Estimates for ideal, clean interfaces

| Formula | Method | Remark | Result |
|---|---|---|---|
| Fm-3m LaH2(110) on Pnma PtSi(011) | ML-estimated r²SCAN+rVV10 | - | work of separation per unit area 2.28 J/m^2 |
| orthorhombic Cr$_{3}$C(010) deposited on hexagonal Mo$_{2}$GaC(0001) | ML-estimated r²SCAN+rVV10 | - | work of separation per unit area 6.23 J/m^2 |
| cubic ZnTe(100) deposited on orthorhombic CaCl$_{2}$(100) | ML-estimated r²SCAN+rVV10 | - | work of separation per unit area 0.3 J/m^2 |
| hexagonal Tb(10$\bar{1}$0) deposited on hexagonal BN(0001) | ML-estimated r²SCAN+rVV10 | this method failed a lab check: work of separation | work of separation per unit area 0.61 J/m^2 |
| cubic ThN(111) deposited on cubic TiIr$_{3}$(110) | ML-estimated r²SCAN+rVV10 | - | work of separation per unit area 4.92 J/m^2 |
| hexagonal MnTe(0001) deposited on cubic Ge(111) | ML-estimated r²SCAN+rVV10 | - | work of separation per unit area 1.2 J/m^2 |
| cubic LiTl(110) deposited on cubic NiSi$_{2}$(110) | ML-estimated r²SCAN+rVV10 | - | work of separation per unit area 1.32 J/m^2 |
| orthorhombic Sb$_{2}$Se$_{3}$(100) deposited on tetragonal Ba$_{3}$TiS$_{5}$(001) | ML-estimated r²SCAN+rVV10 | - | work of separation per unit area 0.51 J/m^2 |
| Ba(110)/C49-structured TiSi$_{2}$(010) stack | ML-estimated r²SCAN+rVV10 | this method has passed no lab check, and failed one on pairs that react | interface separation energy 1.83 J/m^2 |
| cubic Ag(111) deposited on cubic NiMnSb(110) | ML-estimated r²SCAN+rVV10 | - | work of separation per unit area 1.89 J/m^2 |
| monoclinic TiO(20$\bar{1}$) deposited on tetragonal MoSi$_{2}$(110) | ML-estimated r²SCAN+rVV10 | - | work of separation per unit area 2.74 J/m^2 |
| orthorhombic Ti$_{3}$B$_{4}$(001) deposited on rhombohedral RbTmO$_{2}$(10$\bar{1}$1) | ML-estimated r²SCAN+rVV10 | this method failed a lab check: work of separation | work of separation per unit area 1.19 J/m^2 |
| P4/mbm Hf3Si2(100) on Pnma PdSi(011) | ML-estimated r²SCAN+rVV10 | - | work of separation per unit area 3.46 J/m^2 |
| Al(111) on N-ended Ta2N(−12−11) (ε-Fe2N structure) | ML-estimated r²SCAN+rVV10 | this method has passed no lab check, and failed one on pairs that react | interface separation energy 2.61 J/m^2 |
| P63/mcm Ta5N6(0001) on P63/mmc VP(10-10) | ML-estimated r²SCAN+rVV10 | - | work of separation per unit area 2.36 J/m^2 |
| Cu$_{3}$Au(111)/V-terminated SrVO$_{3}$(001) stack | ML-estimated r²SCAN+rVV10 | this method has passed no lab check, and failed one on pairs that react | interface separation energy 1.19 J/m^2 |
| cubic NdS(100) deposited on hexagonal LaGa$_{2}$(10$\bar{1}$1) | ML-estimated r²SCAN+rVV10 | - | work of separation per unit area 1.19 J/m^2 |
| P-3m1 Ag2F(10-10) on Fdd2 PtF4(010) | ML-estimated r²SCAN+rVV10 | this method failed a lab check: work of separation | work of separation per unit area 1.24 J/m^2 |
| Pm-3m Cu3Au(111) on Pm-3m VRh3(100) | ML-estimated r²SCAN+rVV10 | - | work of separation per unit area 3.88 J/m^2 |
| tetragonal Sn(110) deposited on rhombohedral CuCrO$_{2}$(1$\bar{1}$02) | ML-estimated r²SCAN+rVV10 | this method failed a lab check: work of separation | work of separation per unit area 0.86 J/m^2 |
| rhombohedral TeO$_{3}$(0001) deposited on trigonal GaPO$_{4}$(0001) | ML-estimated r²SCAN+rVV10 | - | work of separation per unit area 2.35 J/m^2 |
| cubic Au(111) deposited on rhombohedral CuCrO$_{2}$(1$\bar{1}$02) | ML-estimated r²SCAN+rVV10 | this method failed a lab check: work of separation | work of separation per unit area 1.18 J/m^2 |
| tetragonal CoSn$_{2}$(101) deposited on hexagonal SrP(10$\bar{1}$0) | ML-estimated r²SCAN+rVV10 | this method failed a lab check: work of separation | work of separation per unit area 1.35 J/m^2 |
| cubic LaPb$_{3}$(111) deposited on cubic Mg$_{2}$Si(111) | ML-estimated r²SCAN+rVV10 | this method failed a lab check: work of separation | work of separation per unit area 0.84 J/m^2 |